Surrogate-model predictions

{"formula": "Cu3Au(111) on Sr-ended SrVO3(001) (cubic perovskite structure)", "xc": "ML-predicted r²SCAN+rVV10", "remark": "this method has passed no lab check, and failed one on pairs that react", "separation work [J/m2]": 1.09}
{"formula": "P21 HfZrO4(001) [ferroelectric hafnia (100)] on Fm-3m PbF2(110)", "xc": "ML-predicted r²SCAN+rVV10", "ideal work of separation (W_sep) [J/m2]": 0.78}
{"formula": "Fm-3m TiN(100) on Pm-3n V3Si(110)", "xc": "ML-predicted r²SCAN+rVV10", "ideal work of separation (W_sep) [J/m2]": 3.63}
{"formula": "NbRh₃(111) (Pm3̄m)/WB₂(0001) (P6₃/mmc)", "xc": "ML-predicted r²SCAN+rVV10", "ideal work of separation (W_sep) [J/m2]": 5.54}
{"formula": "Hf(0001) (P6₃/mmc)/YGa₂(101̄1) (P6/mmm)", "xc": "ML-predicted r²SCAN+rVV10", "ideal work of separation (W_sep) [J/m2]": 3.06}
{"formula": "FeRh(100) (Pm3̄m)/KNdTe₂(0001) (R3̄m)", "xc": "ML-predicted r²SCAN+rVV10", "remark": "this method failed a lab check: work of separation", "ideal work of separation (W_sep) [J/m2]": 0.56}
{"formula": "MoO₂(101) (P4₂/mnm)/Bi₂MgO₆(101) (P4₂/mnm)", "xc": "ML-predicted r²SCAN+rVV10", "remark": "this method failed a lab check: work of separation", "ideal work of separation (W_sep) [J/m2]": 3.98}
{"formula": "Fm-3m Au(111) on P-6m2 MoC(10-10)", "xc": "ML-predicted r²SCAN+rVV10", "ideal work of separation (W_sep) [J/m2]": 2.42}